Task: estimate the ML-r2SCAN+rVV10 result for Rb8Sn2Te12Se (P2_1/c).
Answer: G-modulus 7 GPa

Task: estimate the ML-DFT-r2SCAN result for V_C× in W3TcC4 (P-6m2) (C-rich).
Answer: formation enthalpy 2.1 eV

Task: estimate the ML-DFT-r2SCAN result for an ErZn12/Ga2AsP(110) stack.
Answer: interfacial energy 0.7 J/m2

Q: What does ML-r2SCAN+rVV10 with HSE06 band edges give for a Pt(111)/monoclinic tungsten trioxide-type WO3(001) stack?
A: The n-SBH is 0.4 eV.

Task: estimate the ML-r2SCAN+rVV10 result for Sr12I3N4Cl9 (C2/m).
Answer: conduction-band effective mass 0.7 mₑ

Q: What does ML-RPBE give for the (11-1) surface of Zn3In2Te6 (Cm)?
A: The E_ads of HCOO (RPBE) is -0.4 eV.

Q: What does ML-r2SCAN+rVV10 with HSE06 band edges give for Al_Si in Ca2SiSe4 (P2_1/m) (remark: further charges may be stable)?
A: The (−1/0) level relative to the valence band maximum is 0.5 eV.

Q: What does ML-DFT-r2SCAN give for HfAu3C (P2/m)?
A: The predicted VBM–CBM gap is 0.0 eV.

Q: What does ML-DFT-r2SCAN give for ScSiO3 (R3c)?
A: The predicted VBM–CBM gap is 3.1 eV.

Q: What does ML-r2SCAN+U give for the Mo–Y exchange defect in Y5Mo2O12 (C2) (charge: 0)?
A: The formation energy of a close antisite pair is 2.2 eV.

Task: estimate the ML-DFT-r2SCAN result for Li3BiO4 (P2/c).
Answer: isotope-pure κph at T = 300 K, averaged over directions (BTE, r2SCAN) 2.8 W m⁻¹ K⁻¹

Q: What does ML-DFT-r2SCAN give for Hf5Nb3 (Immm)?
A: The ΔHf is 0.1 eV atom⁻¹.